Surrogate-model predictions

When S diffusing interstitially in wurtzite beryllia (P6_3mc, #186) (neutral) is calculated with surrogate r2SCAN, the migration barrier is 1.47 eV.
We ran ML-estimated r2SCAN on V_Si-mediated C_Si diffusion in orthorhombic nickel monosilicide (Pnma, #62) and found that its migration barrier is 1.18 eV.
We ran ML-HSE06 on I migration by the vacancy mechanism in HfSiO4 (I41/amd) (zircon-type, on O's site, paired with a vacancy of O, charge +1) and found that its migration barrier is 4.35 eV.
We ran estimated r2SCAN on Fe diffusing interstitially in rhombohedral lanthanum aluminum oxide (R-3c, #167) (neutral) and found that its migration barrier is 1.13 eV.
When Ru diffusing interstitially in monoclinic hafnium dioxide (P2_1/c, #14) (+4 charge state) is calculated with estimated r2SCAN, the migration barrier is 3.24 eV.
When Ta diffusing interstitially in zinc-blende ZnS (F-43m, #216) (+5 charge state) is calculated with ML-predicted r2SCAN, the migration barrier is 1.91 eV.
When Co diffusing interstitially in diamond-cubic germanium (Fd-3m, #227) (neutral) is calculated with surrogate HSE06, the migration barrier is 0.13 eV.
We ran estimated r2SCAN on Cu diffusing interstitially in ordered ferroelectric Hf0.5Zr0.5O2 (Pc, #7) (neutral) and found that its migration barrier is 1.21 eV.
We ran ML-estimated r2SCAN on V_Si-mediated Au_Si diffusion in fluorite-type cobalt disilicide (Fm-3m, #225) and found that its migration barrier is 1.85 eV.
We ran ML-r2SCAN on Si diffusing interstitially in ordered zinc-blende In0.5Ga0.5As (P-4m2, #115) (neutral) and found that its migration barrier is 0.6 eV.
We ran surrogate r2SCAN on Mn migration by the interstitial mechanism in GeO2 (P3121) (α-quartz, charge 0) and found that its migration barrier is 0.38 eV.
We ran ML-estimated r2SCAN on Cd migration by the interstitial mechanism in SiGe (F-43m) (ordered zinc-blende, charge +2) and found that its migration barrier is 0.48 eV.
We ran ML-r2SCAN on F diffusing interstitially in θ-aluminium oxide (C2/m, #12) (+1 charge state) and found that its migration barrier is 1.35 eV.
When V_Sc-mediated C_Sc diffusion in bixbyite scandium(III) oxide (Ia-3, #206) (-2 charge state) is calculated with ML-predicted r2SCAN, the migration barrier is 2.48 eV.
We ran estimated HSE06 on Ge migration by the interstitial mechanism in ZrSiO4 (I41/amd) (zircon-type, charge 0) and found that its migration barrier is 0.39 eV.
When Cr diffusing interstitially in monoclinic zirconium oxide (P2_1/c, #14) (+1 charge state) is calculated with surrogate r2SCAN, the migration barrier is 2.63 eV.
We ran ML-estimated r2SCAN on Co diffusing interstitially in 3C-carborundum (F-43m, #216) (neutral) and found that its migration barrier is 1.61 eV.
When V_C-mediated Lu_C diffusion in diamond-cubic carbon (Fd-3m, #227) (+3 charge state) is calculated with ML-estimated r2SCAN, the migration barrier is 8.8 eV.
When Ni migration by the interstitial mechanism in MoS2 (P63/mmc) (bulk 2H, charge +1) is calculated with ML-predicted r2SCAN, the migration barrier is 0.75 eV.
We ran ML-estimated HSE06 on He diffusing interstitially in zinc-blende cadmium(II) telluride (F-43m, #216) (neutral) and found that its migration barrier is 0.59 eV.
We ran ML-estimated HSE06 on Co diffusing interstitially in hexagonal boron nitride (P6_3/mmc, #194) (+2 charge state) and found that its migration barrier is 0.4 eV.
We ran ML-predicted r2SCAN on Nb diffusing interstitially in bixbyite yttrium(III) oxide (Ia-3, #206) (+1 charge state) and found that its migration barrier is 1.94 eV.
When V_B-mediated Ti_B diffusion in zinc-blende boron monoarsenide (F-43m, #216) (-2 charge state) is calculated with ML-estimated r2SCAN, the migration barrier is 3.69 eV.
We ran ML-r2SCAN on V_Ti-mediated Li_Ti diffusion in rock-salt titanium monocarbide (Fm-3m, #225) and found that its migration barrier is 4.58 eV.
When Ni diffusing interstitially in fluorite-type calcium difluoride (Fm-3m, #225) (+1 charge state) is calculated with surrogate r2SCAN, the migration barrier is 1.69 eV.
When Cd migration by the vacancy mechanism in AlAs (F-43m) (zinc-blende, on Al's site, paired with a vacancy of Al, charge -4) is calculated with estimated HSE06, the migration barrier is 2 eV.
We ran surrogate r2SCAN on Sn diffusing interstitially in orthorhombic yttrium trifluoride (Pnma, #62) (+2 charge state) and found that its migration barrier is 1.44 eV.
When Se migration by the vacancy mechanism in TaC (Fm-3m) (rock-salt, on C's site, paired with a vacancy of C) is calculated with ML-r2SCAN, the migration barrier is 4.17 eV.
We ran ML-predicted r2SCAN on Ru migration by the interstitial mechanism in GaSb (F-43m) (zinc-blende, charge +1) and found that its migration barrier is 0.57 eV.
We ran surrogate HSE06 on In diffusing interstitially in zinc-blende ZnSe (F-43m, #216) (+3 charge state) and found that its migration barrier is 1.2 eV.
When P diffusing interstitially in rhombohedral yttrium oxide fluoride (R-3m, #166) (+3 charge state) is calculated with ML-r2SCAN, the migration barrier is 1.52 eV.
We ran ML-predicted r2SCAN on S diffusing interstitially in orthorhombic disilicon dinitride oxide (Cmc2_1, #36) (+2 charge state) and found that its migration barrier is 0.97 eV.